Machine-learning estimates, not calculations

Formula & Functional & Remark & Result \\
\hline
Sr(10-10) on Ta3Al2C(100) & ML-predicted r2SCAN+rVV10 & - & separation work 2.11 J m⁻² \\
In(001) on Ca3SnO(110) & ML-predicted r2SCAN+rVV10 & this method failed a lab check: work of separation & separation work 1.15 J m⁻² \\
P-421m AgYTe2(100) on Fm-3m LuN(100) & ML-predicted r2SCAN+rVV10 & - & separation work 0.42 J m⁻² \\
AlF3(10-14) on Ag2BaSnS4(001) & ML-predicted r2SCAN+rVV10 & - & separation work 0.83 J m⁻² \\
Y5Si3(10-10) on ZnSb(010) & ML-predicted r2SCAN+rVV10 & this method failed a lab check: work of separation & separation work 2.31 J m⁻² \\
YAg(100) on ZrSi2(001) & ML-predicted r2SCAN+rVV10 & - & separation work 2.78 J m⁻² \\
P63/mmc Be(0001) on Im-3m Li(110) & ML-predicted r2SCAN+rVV10 & - & separation work 2.02 J m⁻² \\
P4/mmm BaNb4O6(001) on Pnnm RuSb2(101) & ML-predicted r2SCAN+rVV10 & this method failed a lab check: work of separation & separation work 1.08 J m⁻² \\
K3OI(100) on RbSmO2(10-14) & ML-predicted r2SCAN+rVV10 & - & separation work 0.86 J m⁻² \\
Bi(0001) on SrMoO4(001) (scheelite structure) & ML-predicted r2SCAN+rVV10 & this method failed a lab check: a work of adhesion's change between two substrates & ideal work of separation (W_sep) 0.28 J m⁻² \\
YPt3(100) on TaN(11-20) [P-62m] & ML-predicted r2SCAN+rVV10 & - & separation work 2.67 J m⁻² \\
LuPd(100) on polar orthorhombic ZrO2(100) & ML-predicted r2SCAN+rVV10 & this method failed a lab check: work of separation & separation work 2.23 J m⁻² \\